Estimates for ideal, clean interfaces

crystal  method  remark  work of separation [J/m²]
P63mc InN(10-10) on Fm-3m Rb2Te(110)  ML-predicted r2SCAN+rVV10  -  0.97
tetragonal GeO2(100) covered by BaSnO3(100)  ML-predicted r2SCAN+rVV10  -  1.1
BaS(100) covered by RhSi(110)  ML-predicted r2SCAN+rVV10  this method failed a lab check: work of separation  0.91
LiO(0001) covered by BiTi8O7(010)  ML-predicted r2SCAN+rVV10  this method failed a lab check: work of separation  0.95
Sn(110) covered by Bi(0001)  ML-predicted r2SCAN+rVV10  -  0.59
SrHfO3(010) covered by Ta2B(001)  ML-predicted r2SCAN+rVV10  this method failed a lab check: work of separation  2.58
P4/nmm InBi(001) on R-3m KLaTe2(10-14)  ML-predicted r2SCAN+rVV10  this method failed a lab check: work of separation  0.38
Pm-3m Ba3SnO(111) on I41/a CaMoO4(112)  ML-predicted r2SCAN+rVV10  this method failed a lab check: work of separation  1.11
film of AgMg(110) on WO2(100) (tugarinovite type)  ML-predicted r2SCAN+rVV10  this method has passed no lab check, and failed one on pairs that react  1.63
Pd2Ge(10-10) covered by TiGa3(112)  ML-predicted r2SCAN+rVV10  -  2.74
Im-3m Cr(100) on Fm-3m LaMg3(110)  ML-predicted r2SCAN+rVV10  -  2.24
film of RuAl(110) on Hf-terminated SrHfO3(010) (orthorhombic perovskite type)  ML-predicted r2SCAN+rVV10  this method failed a lab check: a work of adhesion's change between two substrates  1.56